Estimated by a model fitted to DFT

crystal	method	remark	work of separation [J/m²]
Fe(111) [Im-3m] on a BeTe(111)B [F-43m] substrate	estimated r2SCAN+rVV10	this method failed a lab check: work of separation	1.74
Pt(111) [Fm-3m] on a TlI(001) [Cmcm] substrate	estimated r2SCAN+rVV10	this method failed a lab check: work of separation	1.15
Pnma PtSi(011) on P-421c Pd4S(100)	estimated r2SCAN+rVV10	-	3.69
V₂GaC(0001) [P6₃/mmc] on a PbI₂(0001) [P6₃mc] substrate	estimated r2SCAN+rVV10	this method failed a lab check: work of separation	1.32